# Output of a DFT surrogate for real and hypothetical materials (not calculations)

When Mn2AlSi (space group Pmmm) is calculated with ML-hybrid DFT (HSE06), the predicted energy band gap is 0.00 eV. When W2MoSe6 (space group P6_3/mcm, #193) is calculated with ML-DFT (r2SCAN), the optical dielectric constant is 12.0.